Compound & Symmetry & Theory & Result \\
\hline
CuIn5S8 & F-43m & ML-r²SCAN & longitudinal wave velocity 4.88 km s⁻¹ \\
monoclinic Na$_{2}$ZnNi$_{3}$B$_{2}$O$_{8}$ & No. 5 & ML-r²SCAN & electron polaron binding energy 202 meV \\